Properties predicted by machine learning for possibly hypothetical materials (not calculations).

We ran ML-r2SCAN+rVV10 with HSE06 band edges on Pt(001) on orthorhombic perovskite-structured CaTiO₃(001) and found that its electron barrier is 0.82 eV.
When Fr₂Ca₉As₅At₅ (#139) is calculated with ML-r2SCANh, the formation energy is -1.52 eV per atom.
When Sr4ThCu4Se2S6 (Pm-3) is calculated with ML-hybrid DFT (HSE06), the electronic permittivity is 5.84.
We ran ML-r2SCAN+rVV10 on the In_Ba + Ba_In antisite pair in BaIn₂Se₄ (#66) (charge: 0) and found that its energy to exchange two nearby atoms is 2.76 eV.
We ran ML-r2SCAN with HSE06 band edges on the 4H-SiC(0001)/Ti₃SiC₂ interface (remark: this method failed a lab check) and found that its electron barrier is 1.16 eV.
We ran ML-DFT (r2SCAN) on Ag₂HgCaF₈ (#22) and found that its hole mass is 13.1 m_e.
When amorphous B-H-N (26 at.% H and 24 at.% N, balance B, ρ = 2.363 g/cm³) is calculated with ML-r2SCAN+rVV10 (remark: a learned potential made the glass), the Young's modulus is 296 GPa.
We ran ML-r2SCAN+D3 on amorphous Ge₀.₀₈Sb₀.₁₁Se₀.₈₁ (remark: a learned potential made the glass) and found that its formation energy is -0.04 eV/atom.
When a (001) slab of Fe₃Pt₇ (#123) is calculated with ML-DFT (r2SCAN), the work function is 5.03 eV.
When Mn4GePbCl6F6 (P4/nmm) is calculated with ML-DFT (r2SCAN) (remark: without LO-TO splitting), the highest zone-center phonon is 403 cm⁻¹.
We ran ML-r2SCAN+rVV10 on BiOCl monolayer in contact with CoSi₂(111) and found that its unrelaxed work of separation is 0.26 J/m².
When amorphous Ge67Si10S23 is calculated with ML-r2SCAN+rVV10 (remark: a learned potential made the glass), the formation energy is 0.00 eV/atom.